AlAs0.875P0.125/In0.6875Ga0.3125As0.5P0.5 on InAs0.025P0.975(110) / ML-HSE06 + spin-orbit coupling (remark: this method failed a lab check) / valence band lineup (AlAs0.875P0.125 measured from In0.6875Ga0.3125As0.5P0.5): -0.23 eV
ZnO/Ga0.9375Al0.0625N, coherently strained to (0001)-oriented GaN / ML-HSE06 + spin-orbit coupling (remark: this method failed a lab check) / valence band lineup (ZnO measured from Al0.0625Ga0.9375N): 0.14 eV
GaN/Al0.9375In0.0625N, coherently strained to (10−10)-oriented AlN / ML-HSE06 + spin-orbit coupling (remark: this method failed a lab check) / valence band lineup (GaN measured from In0.0625Al0.9375N): 0.77 eV
Ga0.1875Al0.8125As/Al0.9375In0.0625As, coherently strained to (001)-oriented GaAs / ML-HSE06 + spin-orbit coupling (remark: this method failed a lab check) / valence band lineup (Al0.8125Ga0.1875As measured from In0.0625Al0.9375As): 0.04 eV
Si0.5Ge0.4375Sn0.0625/Ge0.84375Mn0.15625, coherently strained to (001)-oriented Si0.25Ge0.75 / ML-HSE06 + spin-orbit coupling (remark: this method failed a lab check) / valence band lineup (Si0.5Ge0.4375Sn0.0625 measured from Mn0.15625Ge0.84375): -0.27 eV
GaSb0.0625As0.9375/Al0.8125Ga0.1875As0.5625P0.4375, coherently strained to (001)-oriented Si0.25Ge0.75 / ML-HSE06 + spin-orbit coupling (remark: this method failed a lab check) / valence band lineup (GaAs0.9375Sb0.0625 measured from Al0.8125Ga0.1875As0.5625P0.4375): 0.78 eV
ZnSe0.4375Te0.5625/Hg0.4375Cd0.5625Se0.75Te0.25 on InP(001) / ML-HSE06 + spin-orbit coupling (remark: this method failed a lab check) / valence band lineup (ZnSe0.4375Te0.5625 measured from Hg0.4375Cd0.5625Se0.75Te0.25): -0.14 eV
Ga0.625Al0.375As/AlP0.1875As0.8125, coherently strained to (001)-oriented GaAs / ML-HSE06 + spin-orbit coupling (remark: this method failed a lab check) / valence band lineup (Al0.375Ga0.625As measured from AlAs0.8125P0.1875): 0.45 eV
Al0.8125Ga0.1875P/In0.25Al0.75As0.3125P0.6875 on GaAs0.1875P0.8125(001) / ML-HSE06 + spin-orbit coupling (remark: this method failed a lab check) / valence band lineup (Al0.8125Ga0.1875P measured from In0.25Al0.75As0.3125P0.6875): -0.40 eV
Al0.5In0.5As/In0.3125Al0.4375Ga0.25As, coherently strained to (001)-oriented In0.625Al0.375P / ML-HSE06 + spin-orbit coupling (remark: this method failed a lab check) / valence band lineup (In0.5Al0.5As measured from In0.3125Al0.4375Ga0.25As): 0.01 eV
Si0.3125Ge0.6875/Al0.5Ga0.5As0.4375Sb0.5625 on Ge(110) / ML-HSE06 + spin-orbit coupling (remark: this method failed a lab check) / valence band lineup (Si0.3125Ge0.6875 measured from Al0.5Ga0.5As0.4375Sb0.5625): -0.13 eV
In0.125Ga0.875As0.8125P0.1875/In0.125Ga0.875P on GaP(001) / ML-HSE06 + spin-orbit coupling (remark: this method failed a lab check) / valence band lineup (In0.125Ga0.875As0.8125P0.1875 measured from In0.125Ga0.875P): 0.60 eV
In0.9375Ga0.0625As/Hg0.25Zn0.75Se on GaAs(001) / ML-HSE06 + spin-orbit coupling (remark: this method failed a lab check) / valence band lineup (In0.9375Ga0.0625As measured from Hg0.25Zn0.75Se): 0.85 eV
GaP0.75As0.25/Ga0.5625Al0.4375As, coherently strained to (001)-oriented Al0.8125Ga0.1875As / ML-HSE06 + spin-orbit coupling (remark: this method failed a lab check) / valence band lineup (GaAs0.25P0.75 measured from Al0.4375Ga0.5625As): 0.07 eV
Ga0.625Al0.375As/In0.125Al0.75Ga0.125As0.625Sb0.375, coherently strained to (001)-oriented InP / ML-HSE06 + spin-orbit coupling (remark: this method failed a lab check) / valence band lineup (Al0.375Ga0.625As measured from In0.125Al0.75Ga0.125As0.625Sb0.375): -0.05 eV
Al0.5625Ga0.4375As0.6875P0.3125/In0.0625Ga0.9375As0.1875P0.8125, coherently strained to (001)-oriented GaAs / ML-HSE06 + spin-orbit coupling (remark: this method failed a lab check) / valence band lineup (Al0.5625Ga0.4375As0.6875P0.3125 measured from In0.0625Ga0.9375As0.1875P0.8125): -0.18 eV
Hg0.5Zn0.5S/Si0.59375Ge0.28125Sn0.125 on Si(001) / ML-HSE06 + spin-orbit coupling (remark: this method failed a lab check) / valence band lineup (Hg0.5Zn0.5S measured from Si0.59375Ge0.28125Sn0.125): -1.26 eV
MgSe0.6875Te0.3125/InP on GaSb(001) / ML-HSE06 + spin-orbit coupling (remark: this method failed a lab check) / valence band lineup (MgSe0.6875Te0.3125 measured from InP): -0.79 eV
Cd0.8125Zn0.1875Te/InAs, coherently strained to (001)-oriented GaSb / ML-HSE06 + spin-orbit coupling (remark: this method failed a lab check) / valence band lineup (Zn0.1875Cd0.8125Te measured from InAs): 0.10 eV
Si0.65625Ge0.34375/InAs on Si0.25Ge0.75(001) / ML-HSE06 + spin-orbit coupling (remark: this method failed a lab check) / valence band lineup (Si0.65625Ge0.34375 measured from InAs): -0.31 eV
Cd0.5625Zn0.4375Se/Mg0.4375Zn0.5625Se, coherently strained to (001)-oriented In0.8125Al0.1875As / ML-HSE06 + spin-orbit coupling (remark: this method failed a lab check) / valence band lineup (Zn0.4375Cd0.5625Se measured from Zn0.5625Mg0.4375Se): 0.24 eV
Ge0.1875Si0.8125/Ge0.34375Si0.65625, coherently strained to (110)-oriented Si0.28125Ge0.71875 / ML-HSE06 + spin-orbit coupling (remark: this method failed a lab check) / valence band lineup (Si0.8125Ge0.1875 measured from Si0.65625Ge0.34375): -0.08 eV
AlSb0.0625As0.9375/AlSb0.125As0.875, coherently strained to (001)-oriented InAs / ML-HSE06 + spin-orbit coupling (remark: this method failed a lab check) / valence band lineup (AlAs0.9375Sb0.0625 measured from AlAs0.875Sb0.125): -0.04 eV
CdSe/In0.25Ga0.75As0.625Sb0.375 on Hg0.0625Cd0.9375Se(110) / ML-HSE06 + spin-orbit coupling (remark: this method failed a lab check) / valence band lineup (CdSe measured from In0.25Ga0.75As0.625Sb0.375): -1.25 eV